1. BaGeO<sub>8</sub>P<sub>2</sub> (11-2) surface (space group #12), from the bulk band edges: ML-DFT-HSE06 ionisation energy 8.97 eV
2. NCl<sub>4</sub>NaMnP<sub>2</sub>O<sub>7</sub>·3H<sub>2</sub>O (010) surface (space group #9), from the bulk band edges: ML-r²SCAN+U ionisation energy 6.86 eV
3. N<sub>4</sub>SiWZn (14-50) surface (space group #148), from the bulk band edges: ML-DFT-HSE06 ionisation energy 6.81 eV
4. Cl<sub>13</sub>KMo<sub>6</sub> (100) surface (space group #2), from the bulk band edges: ML-r²SCAN+U+rVV10 ionisation energy 6.72 eV
5. cesium tetrachlorogallate (CsGaCl<sub>4</sub>) (space group #14), (001) face, from the bulk band edges: ML-r²SCAN+rVV10 ionisation energy 7.78 eV
6. Li<sub>2</sub>MoO<sub>4</sub> (013) surface (space group #4), from the bulk band edges: ML-DFT-HSE06 ionisation energy 8.66 eV
7. Dy2Te4SO14 (space group P-1), (10-1) surface, from the bulk band edges: ML-DFT-r2SCAN (remark: 4f levels left out) ionisation energy 6.79 eV
8. CaAg2CuV2O8 (space group P-1), (11-1) surface, from the bulk band edges: ML-DFT-r2SCAN ionisation energy 6.04 eV